However they are worded, all statements below give machine-learned estimates of the named method's results, not calculations or measurements. Some random noise has been added.

For the segregation energy (final minus initial energy as the dopant leaves the semiconductor interior for the best interface site) of the ErSi/Ge(001) heterointerface hosting an interstitial Cr atom (remark: an idealized interface), estimated r2SCAN yields -2.2 eV.
At the estimated r2SCAN level, the dopant segregation energy (best interface site relative to the semiconductor interior, negative if the interface is preferred) for a single Li interstitial at the interface between ScAg (relaxed from COD 1509537) and Si(110) (remark: an idealized interface) is -0.2 eV.
Within the estimated r2SCAN approximation, the interfacial segregation energy (energy at the preferred interface site, taking the semiconductor interior as zero) for one Na atom in an interstitial position sitting between the La film and the Ge(111) surface (remark: an idealized interface) takes the value about -1.26 eV.
Within the estimated r2SCAN approximation, the bulk-to-interface segregation energy for the Mo interstitial at the junction of NiGe and Si(001) (remark: an idealized interface) takes the value -2.49 eV.
Evaluating the best-site segregation energy for the N interstitial where LaSi$_{2}$ meets SiGe(001) (remark: an idealized interface) with estimated r2SCAN gives -2.7 eV.
Using estimated r2SCAN, we find that the dopant segregation energy (positive if the dopant prefers the semiconductor interior to every interface site) for Zn at an interstitial site at the Si(001) face beneath a layer of Sc$_{3}$Si$_{5}$ (remark: an idealized interface) is -2.3 eV.
